Predictions of a model fitted to DFT for known or invented materials (not first-principles results)

Within ML-r2SCAN meta-GGA, IrNi6V in Amm2 is found to have an abs((N_↑ − N_↓)/(N_↑ + N_↓)) at EF of 50.9 %.